Surrogate-model predictions

According to ML-estimated HSE06, the nearest-neighbour configuration of substitutional C on the Te site and a single Ti atom replacing Cd in zinc-blende CdTe (remark: shallow levels aren't counted) has a transition level above valence band (-1/-2) of 1.47 eV. According to ML-predicted HSE06, migration of interstitial Mn in Al2O3 in R-3c (corundum, charge +4) has a migration energy of 3.65 eV. According to estimated HSE06, Re on Sn's site next to interstitial O in rutile SnO2 has a binding energy (positive if they attract) (Re_Sn(+1) + O_i(0) → Re_Sn–O_i(+1)) of 2.02 eV. At the estimated HSE06 level, the 1NN complex of substitutional Si on the Ga site with K at a site normally held by Ga in wurtzite GaN (remark: shallow levels aren't counted) shows a position of the +2/+1 level above the VBM of 0 eV. At the estimated HSE06 level, the O vacancy paired with a Ga interstitial in β-Ga2O3 (remark: shallow levels aren't counted) shows a +3/+1 level relative to the VBM of 3.56 eV. At the estimated HSE06 level, Sb on Ce's site next to Zn on Ce's site in ceria (CeO2) in Fm-3m (remark: shallow levels aren't counted) shows an energy of the +3/+2 transition above the valence band top of 0.31 eV. At the ML-HSE06 level, a Cr interstitial beside a S vacancy in bulk 2H-MoS2 shows a binding energy (positive if they attract) (v_S(-1) + Cr_i(+1) → v_S–Cr_i(0)) of 2.42 eV. At the surrogate r2SCAN level, the +3 state of Ga in interstitial configuration in ZnS (zinc-blende) shows a migration barrier of 1.39 eV. According to estimated HSE06, one Cu atom in an interstitial position in the first coordination shell of substitutional Te on the Si site in diamond cubic Si (remark: shallow levels aren't counted) has a E(+2/+1) − E_VBM of 0.32 eV. According to surrogate HSE06, Te on O's site next to a vacancy of Si in α-quartz SiO2 in P3221 has an energy lowering upon pairing, Te_O(+1) + v_Si(0) → Te_O–v_Si(+1) of 8.97 eV. At the surrogate HSE06 level, substitutional Y on the Zn site adjacent to one Hf atom in place of a host Ga atom in InGaZnO4 in P2/m (an ordered alloy) shows a fixed-charge binding energy for Hf_Ga(+1) + Y_Zn(+1) → Hf_Ga–Y_Zn(+2) of -0.14 eV. At the surrogate HSE06 level, a nearest-neighbor pair of substitutional Cu on the Ti sublattice and Be substituting for Ti in rutile TiO2 shows a reaction energy gain for Be_Ti(-2) + Cu_Ti(-2) → Be_Ti–Cu_Ti(-4) of 0.04 eV. At the estimated HSE06 level, S substituting for As paired with a missing B atom in c-BAs shows a neutral binding energy of 2.93 eV. At the estimated r2SCAN level, S migration by the vacancy mechanism in SiC in F-43m (3C, on C's site, paired with a vacancy of C, charge 0) shows a diffusion barrier of 4.22 eV. At the ML-estimated HSE06 level, Sc on Ga's site next to interstitial As in zinc-blende GaAs shows a complex binding energy, Sc_Ga(0) + As_i(+1) → Sc_Ga–As_i(+1) of 0.35 eV. According to ML-estimated HSE06, B substituting for W and the In-on-W substitution on neighbouring sites in 2H-WS2 in P63/mmc has a fixed-charge binding energy (q = -4) of -1.24 eV. According to ML-predicted HSE06, the nearest-neighbour configuration of interstitial Cu and Ag substituting for Hf in ferroelectric orthorhombic HfO2 (remark: shallow levels aren't counted) has a transition level above valence band (+1/0) of 1.03 eV. According to ML-HSE06, As on Zr's site next to P on O's site in monoclinic ZrO2 has a fixed-charge binding energy (q = +4) of 1.91 eV. According to estimated HSE06, the Ti_In-Li_i pair in zinc-blende InP in F-43m has a charge-conserving binding energy for Ti_In(0) + Li_i(+1) → Ti_In–Li_i(+1) of 0.04 eV. According to ML-predicted r2SCAN, Co-site B with an adjacent Co vacancy in hcp Co has a migration enthalpy of 0.76 eV. According to ML-HSE06, a pair made of the vanadium interstitial and a F substitutional on O in alpha-SnO (remark: shallow levels aren't counted) has a transition level above valence band (+4/+3) of 0.19 eV. At the ML-predicted HSE06 level, the 1NN complex of Y on the B sublattice with the C-on-N substitution in hexagonal BN (remark: shallow levels aren't counted) shows an energy of the +1/0 transition below the conduction band bottom of 4.4 eV. According to ML-HSE06, one N atom in place of a host O atom next to one Ga atom in place of a host Be atom in wurtzite BeO in P63mc (remark: shallow levels aren't counted) has a E(0/-2) − E_VBM of 8.22 eV. According to ML-estimated HSE06, Ni on Ge's site next to Zn on Si's site in zinc-blende SiGe (an ordered alloy) has a binding energy when E_F lies at the conduction band's bottom of -0.33 eV.